Estimates for ideal, clean interfaces

SrHfO₃(001)–Rh(001) interface
functional: ML-estimated r2SCAN+rVV10
remark: this method failed a lab check: a work of adhesion's change between two substrates
work of separation: 1.69 J/m²

Im-3m Ta(100) on R3c ZnSnO3(11-20)
functional: ML-estimated r2SCAN+rVV10
remark: this method failed a lab check: work of separation
work of separation: 3.88 J/m²

Cr₅B₃(001) on KLaO₂(101̄4)
functional: ML-estimated r2SCAN+rVV10
remark: this method failed a lab check: work of separation
work of separation: 1.33 J/m²

Pm-3m YAg(100) on I4/mmm TiGa3(001)
functional: ML-estimated r2SCAN+rVV10
work of separation: 3.03 J/m²

Zr(101̄1) on V₂B₃(010)
functional: ML-estimated r2SCAN+rVV10
work of separation: 5.12 J/m²

Ba₃P₂O₈(0001) on NdBO₃(100)
functional: ML-estimated r2SCAN+rVV10
work of separation: 0.67 J/m²

Bi₁₂GeO₂₀(100) on RbAlF₄(001)
functional: ML-estimated r2SCAN+rVV10
work of separation: 0.27 J/m²

Pm-3m TiRe(111) on P4/mbm Hf3Si2(111)
functional: ML-estimated r2SCAN+rVV10
work of separation: 4.73 J/m²

Cmcm CaAg(010) on P4/mmm MnGa(001)
functional: ML-estimated r2SCAN+rVV10
work of separation: 1.96 J/m²

TiN(100) on PtSn(101̄1)
functional: ML-estimated r2SCAN+rVV10
work of separation: 2.03 J/m²

La₂BiO₂(101) on NdSF(001)
functional: ML-estimated r2SCAN+rVV10
remark: this method failed a lab check: work of separation
work of separation: 1.06 J/m²

MgAg(111) on trigonal La₂O₃(011̄1)
functional: ML-estimated r2SCAN+rVV10
remark: this method failed a lab check: work of separation
work of separation: 1.07 J/m²